# A fitted model's guesses for real and hypothetical materials

Q: What does ML-r²SCAN+rVV10 give for Na9As5Se3S9 (P2/m)?
A: The κ_L (avg., isotopically pure, 300 K, r2SCAN-BTE) is 0.98 W/(m·K).

Task: estimate the ML-r²SCAN+U result for Ca2Co3O8 (P-1).
Answer: effective mass (holes) 4.1 m0

Task: estimate the ML-r²SCAN+rVV10 result for amorphous Zr67Au30Ge3 oxide (remark: a learned potential made the glass).
Answer: modulus of elasticity 108 GPa

Q: What does ML-r2SCAN meta-GGA give for RbScO2 (rubidium scandium oxide) (R-3m)?
A: The static dielectric constant is 17.0.